CCoGa6NSn (space group #59)
functional: ML-r2SCAN, quasi-harmonic to first order
αV/3 at 300 K (r2SCAN): 11.9 ppm/°C

O13Rb2Zr6(40-1) slab (space group #12)
functional: ML-r2SCAN
IP: 5.78 eV

Hf5Si2W3O20 (space group Pmn21)
functional: ML-r2SCAN
estimated band gap: 0.84 eV

Au(111) on Mg2SiO4(100) (olivine structure)
functional: ML-r2SCAN+rVV10 with HSE06 band edges
Schottky barrier to the conduction band: 4.39 eV